Rough figures, taken from calculations and perturbed at random

compound & space group & system & theory & remark & result \\
\hline
monoclinic hafnium zirconate (HfZrO4) & Pc & carbon replacing oxygen complexed with yttrium replacing zirconium, an ordered alloy & approximate DFT-HSE06 & C_O–Y_Zr(+5) has rearranged away from the named sites; C_O–Y_Zr(+5) may not be converged; the host may rearrange around C_O–Y_Zr(+3) & (5+/3+) transition level above the valence band 2.96 eV \\
β-gallia & - & aluminum replacing gallium complexed with a vacancy on the oxygen sublattice & approximate DFT-HSE06 & - & E_b (isolated defects minus complex) for neutral defects 0.39 eV \\